Surrogate-model predictions

According to ML-predicted HSE06, the 0 state of Mn atom at an interstitial site in 4H-SiC has a migration energy of 2.46 eV.
According to ML-estimated HSE06, In replacing a Ga atom next to substitutional Re on the Ga sublattice in β-Ga2O3 has a binding energy (positive if they attract) (Fermi level at mid-gap) of -0.01 eV.
At the ML-HSE06 level, the first-neighbour pair formed by N at a site normally held by O and the Hf_i defect in HfO2 [Pca21] shows a binding energy (attraction positive) for N_O(-1) + Hf_i(-2) → N_O–Hf_i(-3) of 0.1 eV.
At the ML-HSE06 level, the Cr_i-Cr_i pair in diamond cubic Si shows a binding energy (Fermi level at the valence band's top) of 0.21 eV.
According to ML-HSE06, P occupying one N site immediately neighbouring substitutional Hf on the Al site in wurtzite AlN has a binding energy when E_F lies at the conduction band's bottom of 0.55 eV.
At the surrogate HSE06 level, an Y_Si substitution beside Mg on the Si site in α-quartz SiO2 [P3221] (remark: shallow levels aren't counted) shows a ε(-1/-2) above the valence band maximum of 4.31 eV.
At the ML-estimated HSE06 level, diffusing Sn interstitials in charge state +2 in LiTaO3 (rhombohedral) shows an activation energy for migration of 1.68 eV.
According to ML-HSE06, one Cr atom in an interstitial position in the first coordination shell of Be occupying one Ti site in rutile TiO2 has a binding energy (positive if they attract) (Be_Ti(-2) + Cr_i(+1) → Be_Ti–Cr_i(-1)) of 0.74 eV.